Rough figures, taken from calculations and perturbed at random.

For B_Si at the GaP/Si(001) heterointerface (sheet concentration of 1.69×10¹⁴ atoms/cm²), approximate HSE06 gives the segregation energy (from the interior of Si) as -0.3 eV.
According to approximate r2SCAN+rVV10 with HSE06 band edges, the valence offset (film less substrate) for cubic ZnAl2S4(100) covered by cubic BaTe(100) equals about 2.01 eV.
In approximate HSE06, the transition level above valence band (+2/0) associated with Zr_Hf-O_i in monoclinic hafnia is 0.56 eV.
For Ag with Ir in solid solution (550 K), the free energy of segregation to grain boundaries at the approximate r2SCAN level of theory is about -0.13 eV.
Checked the approximate r2SCAN+rVV10 with HSE06 band edges hole barrier for an orthorhombic Ag3Sn(100) contact on hexagonal MoTe2(0001) (remark: this method failed a lab check: a barrier's change between two metals on one substrate) and got 1.03 eV.
Applied to Al for Si in plane 3 (site 3, with 4 Si as neighbours) at a contact of amorphous Ni0.50Si0.50 on Si, sample 4, approximate r2SCAN (VASP, unrelaxed, k points: 4) gives the shift of the electron barrier as 0.28 eV.
In the approximate r2SCAN description of Ga_Al-H_i in corundum (aluminum oxide), the metastable transition level above valence band (+1/0) is 5.23 eV.
The approximate r2SCAN result for the upper bound on the migration barrier (in all three dimensions) of diffusion of interstitial chlorine in ordered zinc-blende InGaAs2 (charge state -1) (remark: The lowest form's or the saddle's largest moves, in the smaller cell and then in HSE06, add up to over 0.8 Å, so HSE06's value is less sure) is about 1.1 eV.
With exchange and correlation described by approximate r2SCAN+rVV10 with HSE06 band edges, the hole barrier from the lower sheet into the upper for ZrNI/MoSe2 bilayer (remark: this method failed a lab check: barrier for holes) is -0.22 eV.
Question: For Bi on Ge's site next to In on Ge's site in diamond-cubic Ge (Fd-3m), what is the binding energy (positive if they attract) (between neutral defects) in approximate HSE06? Answer: 1.23 eV.
Next is the interface of GaAs with AlAs0.4375P0.5625, (001) orientation, at the in-plane lattice constant of GaAs, where approximate HSE06 + spin-orbit coupling puts the hole barrier from the first layer into the second at about 0.62 eV.
Checked the approximate HSE06 binding energy (positive if they attract) (between neutral defects) for C_Si-Mg_Si in α-quartz silicon dioxide (P3_221, trigonal) (remark: C_Si–Mg_Si can rearrange into a lower defect; the host may rearrange around Mg_Si(0)) and got 1.4 eV.
In the case of In migration by the interstitial mechanism in MgO (Fm-3m, rock-salt, charge +1), the migration barrier (in all three dimensions) from approximate HSE06 is 0.9 eV.
For palladium in hexagonal close-packed cobalt at 800 K, approximate r2SCAN gives the segregation energy at the deepest site as -0.1 eV.
The electron barrier from the lower sheet into the upper that approximate r2SCAN+rVV10 with HSE06 band edges assigns to MoO3/HfNBr bilayer (remark: unreliable, as it has next to no gap) is -2.49 eV.
